Machine-learning estimates, not calculations

{"compound": "monoclinic HfO2", "system": "complex of a vacancy on the O site and an extra, interstitial Co atom", "method": "surrogate HSE06", "remark": "shallow levels aren't counted", "energy of the +1/0 transition below the conduction band bottom [eV]": 1.41}